Estimates for ideal, clean interfaces

crystal & functional & work of separation [J/m²] \\
\hline
Fd-3m TiW(100) [bcc (100)] on P213 CoSi(111) & ML-r2SCAN+rVV10 & 4.8 \\